Estimated by a model fitted to DFT

{"formula": "monoclinic HfO2", "case": "iron interstitial complexed with a beryllium-on-hafnium substitution", "xc": "ML-predicted HSE", "remark": "shallow levels aren't counted", "trap level Et − Ev (0/-1) [eV]": 3.23}